Crystal & Symmetry & Case & Theory & Remark & Result \\
\hline
zinc nickel titanium oxide (Zn$_3$NiTi$_2$O$_9$) & P3c1 & - & ML-HSE06 & - & predicted band gap 2.26 eV \\
Sn(100)/Y$_2$O$_3$(110) interface & - & - & ML-r2SCAN+rVV10 & this method failed a lab check & work of separation 0.84 J/m² \\
Sn(OH)At & Pnma & - & ML-GW (G₀W₀@r2SCAN) & - & predicted band gap 2.82 eV \\
hexagonal TaB$_2$(10-11)/triclinic Mg$_2$V$_2$O$_7$(001) & - & - & ML-r2SCAN+rVV10 with HSE06 band edges & this method failed a lab check & electron barrier 0.44 eV \\
La$_3$O$_3$(BO$_3$) & Cmc2$_1$ & - & ML-r2SCAN & - & formation energy -3.51 eV per atom \\
nickel rhodium silicide (NiRh$_4$Si) & Pmmm & - & ML-r2SCAN & - & plasma frequency 4.18 eV \\
AlGaAs (Al content 18.75%)–Al$_{0.1875}$Ga$_{0.8125}$As$_{0.4375}$Sb$_{0.5625}$ heterointerface on In$_{0.25}$Al$_{0.75}$As(001) & - & - & ML-HSE06 + SOC & this method failed a lab check & hole barrier from the first layer into the second -0.54 eV \\
Ir-In compound IrIn & C2/m & (40-1) surface & ML-r2SCAN & - & surface energy 1.30 J/m² \\
Pt$_3$Sn(111)/corundum-type Ga$_2$O$_3$(01−12) interface & - & - & ML-r2SCAN+rVV10 with HSE06 band edges & - & electron barrier 1.66 eV \\
Ca$_2$NiCoSn$_4$O$_{12}$ & C2 & - & ML-r2SCAN+U & without LO-TO splitting & highest zone-center phonon 635 cm⁻¹ \\
Sr-Al compound SrAl$_3$ & R-3m & (10-14) surface & ML-r2SCAN & - & surface energy 0.80 J/m² \\
a-Co$_{0.9}$Nb$_{0.02}$B$_{0.08}$ & - & - & ML-r2SCAN & a learned potential made the glass & density 8.71 g/cm³ \\
BL NbPd$_2$Te$_2$ & - & - & ML-r2SCAN+rVV10 & this method failed a lab check & work of separation 0.387 J/m² \\
CaO2 & R-3m & (10-14) surface & ML-r2SCAN & - & surface energy 0.52 J/m² \\
orthorhombic Sr$_2$PdO$_3$(001) covered by hexagonal TlInS$_2$(10-12) & - & - & ML-r2SCAN+rVV10 & this method failed a lab check & work of separation 0.60 J/m² \\
trigonal ZrTe$_2$(0001)/cubic PbSe(111) & - & - & ML-r2SCAN+rVV10 with HSE06 band edges & this method failed a lab check & electron barrier 0.50 eV \\
Pd-Pt compound PdPt$_4$ & I4/m & - & ML-r2SCAN & - & plasma frequency 6.58 eV \\
lanthanum titanium rhenium nitride (LaTi$_9$ReN$_{13}$) & P-1 & - & ML-r2SCAN & - & plasma frequency 2.19 eV \\
W3Si & P4/mmm & - & ML-r2SCAN & - & phonon-limited resistivity at 300 K 12.1 μΩ cm \\
Nb-Pd-Rh compound NbPdRh$_2$ & P4/mmm & - & ML-r2SCAN & - & plasma frequency 4.77 eV \\
Mn12Ni18Sn10C5 & P4/mmm & - & ML-r2SCAN & - & shear modulus 58 GPa \\
P-6m2 NbN(10-11) on Ama2 Sr2GeSe4(100) & - & - & ML-r2SCAN+rVV10 with HSE06 band edges & this method failed a lab check & electron barrier 0.49 eV \\
hafnium titanium boride (Hf$_2$TiB$_6$) & P6/mmm & - & ML-r2SCAN & - & shear modulus 249 GPa \\
Mn-Pt-Au compound Mn$_8$Pt$_{13}$Au & P-42$_1$m & - & ML-HSE06 & - & predicted band gap 0.00 eV \\